formula  space group  functional  infrared intensity IIR of the strongest IR-active phonon [km/mol]
BiTeCl  P63mc  ML-r²SCAN+rVV10 and r²SCAN  608
ZnAl2Te4  P-42m  ML-r²SCAN+rVV10 and r²SCAN  856
PdSO3  R-3  ML-r²SCAN+rVV10 and r²SCAN  1748
AgP2  P2_1/c  ML-DFT-r2SCAN  31.4